A fitted model's guesses for real and hypothetical materials.

Task: estimate the ML-r²SCAN result for VFe₆Si₆ (Immm).
Answer: max. atomic moment 2.13 μB